Output of a DFT surrogate for materials that may not exist.

We ran ML-r2SCAN on a neutral Pd monovacancy (V_{Pd}) in EuPdTl2 (space group Cmcm) (Pd-rich limit) and found that its energy of formation is 1.13 eV.
We ran ML-r2SCAN on AgInGeO4 (space group I-4) and found that its heat of formation is -1.37 eV/atom.